# Estimates from a network trained on simulations for real and hypothetical materials (not simulated directly)

When YIr4Ga3 (P4/mmm) is calculated with ML-r²SCAN, the elastic constant (C33) is 248 GPa. We ran ML-r²SCAN on Pr5Al5In2Co6 (P-3m1) and found that its Poisson ratio is 0.27.